Estimated by a model fitted to DFT

We ran ML-predicted hybrid DFT (HSE06) on Bi on C's site next to interstitial H in 4H-SiC (space group P63mc) and found that its binding energy (positive if they attract) (Bi_C(+1) + H_i(-1) → Bi_C–H_i(0)) is 1.12 eV.
When the complex formed by an oxygen self-interstitial and lanthanum replacing hafnium in monoclinic hafnia is calculated with estimated hybrid DFT (HSE06), the binding energy (positive if they attract) (La_Hf(-1) + O_i(0) → La_Hf–O_i(-1)) is 0.58 eV.
When the complex formed by a beryllium interstitial and nickel replacing zirconium in monoclinic zirconium dioxide (space group P21/c, #14) is calculated with surrogate hybrid DFT (HSE06), the binding energy (positive if they attract) (Ni_Zr(-2) + Be_i(0) → Ni_Zr–Be_i(-2)) is 1.06 eV.
When the complex formed by nitrogen at a substitutional site and silver at a substitutional site in silicon (Si) is calculated with ML-estimated hybrid DFT (HSE06), the binding energy (positive if they attract) (Ag_Si(0) + N_Si(+1) → Ag_Si–N_Si(+1)) is 1.61 eV.